Y2RuPt [P6/mmm, hexagonal] by ML-r2SCAN => room-temperature resistivity 16.6 μΩ·cm
Ba4PtGa12 [Im-3m, cubic] by ML-r2SCAN => room-temperature resistivity 58 μΩ·cm
CaCo2N2 [Cmmm, orthorhombic] by ML-r2SCAN => room-temperature resistivity 32.1 μΩ·cm
PaPt [Fm-3m, cubic] by ML-r2SCAN => room-temperature resistivity 17.5 μΩ·cm
Sr7Ca21Bi12N8 [Amm2, orthorhombic] by ML-r2SCAN => room-temperature resistivity 87 μΩ·cm
Ca2Hf6ZnCo6Pt6 [Pmmm, orthorhombic] by ML-PBEsol => room-temperature resistivity 25.8 μΩ·cm
Hf2Ni5C [Pmmn, orthorhombic] by ML-r2SCAN => room-temperature resistivity 45.4 μΩ·cm
Li4Ta2V6C3S12 [P-3m1, trigonal] by ML-r2SCAN => room-temperature resistivity 119 μΩ·cm
Pd5TlP [P4/mmm, tetragonal] by ML-r2SCAN => room-temperature resistivity 13.4 μΩ·cm
Hf6Sc6Al5Ge5 [P-1, triclinic] by ML-PBEsol => room-temperature resistivity 105 μΩ·cm
YInSi [Cmcm, orthorhombic] by ML-r2SCAN => room-temperature resistivity 20.4 μΩ·cm
Sc8Cd16Co2Sn6Pt [P4/mmm, tetragonal] by ML-r2SCAN => room-temperature resistivity 39.9 μΩ·cm